Machine-learning estimates, not calculations

| compound | method | remark | result |
|---|---|---|---|
| rhombohedral Y2C(0001)/rutile IrO2(110) interface | ML-predicted r²SCAN+rVV10 | - | work of separation per unit area 5.26 J m⁻² |
| fcc Cu(100)/tetragonal NiSi3P4(100) interface | ML-predicted r²SCAN+rVV10 | this method failed a lab check: work of separation | work of separation per unit area 2.33 J m⁻² |
| Nb2O5(100) with a NiAl(110) overlayer | ML-predicted r²SCAN+rVV10 | this method failed a lab check: a work of adhesion's change between two substrates | interface separation energy 0.98 J m⁻² |
| hexagonal Pm(0001)/hexagonal Nb4AlC3(0001) interface | ML-predicted r²SCAN+rVV10 | - | work of separation per unit area 3.12 J m⁻² |
| P6222 TaGe2(10-10) on Pm-3m ZrRu(100) | ML-predicted r²SCAN+rVV10 | - | work of separation per unit area 4.17 J m⁻² |
| rutile-structured GeO2(100) with a Sr(001) overlayer | ML-predicted r²SCAN+rVV10 | this method failed a lab check: a work of adhesion's change between two substrates | interface separation energy 2.41 J m⁻² |
| P21/c La2Si2O7(001) on P63mc BeO(10-10) | ML-predicted r²SCAN+rVV10 | - | work of separation per unit area 1.4 J m⁻² |
| Pm-3m ZrRu(110) on P3121 IrGe4(10-11) | ML-predicted r²SCAN+rVV10 | - | work of separation per unit area 3.27 J m⁻² |
| hcp Os(10-10)/hexagonal LaZn5(10-10) interface | ML-predicted r²SCAN+rVV10 | - | work of separation per unit area 4.36 J m⁻² |
| cubic LiZn(100)/C15 PrMg2(110) interface | ML-predicted r²SCAN+rVV10 | - | work of separation per unit area 1.67 J m⁻² |
| tetragonal WSi2(001)/hexagonal Hf(0001) interface | ML-predicted r²SCAN+rVV10 | - | work of separation per unit area 4.48 J m⁻² |
| tetragonal Sn(101)/rhombohedral YOF(01-12) interface | ML-predicted r²SCAN+rVV10 | this method failed a lab check: work of separation | work of separation per unit area 0.55 J m⁻² |